ML estimates for known or invented materials:

| Formula | Space group | Case | Theory | Remark | Result |
|---|---|---|---|---|---|
| AgPdSc2(210) slab | Fm-3m | - | ML-DFT (PBEsol) | - | electron work function 3.50 eV |
| amorphous La–Si–Sr–O (24.3 at.% La, 8.3 at.% Si, 7.2 at.% Sr and 60.2 at.% O) | - | - | ML-DFT (r2SCAN) | a learned potential made the glass | predicted band gap E_g including band-tail states 3.99 eV |
| Zr5CuPb3(21-31) slab | P63/mcm | - | ML-r2SCAN+rVV10 | - | surface energy γ 1.75 J m⁻² |
| tantalite (FeTa2O6) | - | (010) surface plane | an ML model of the study of adsorption in HSE06 (starting from r2SCAN+rVV10's structures) | - | HSE06-calculated sulfur adsorption energy ΔE_S 0.12 eV |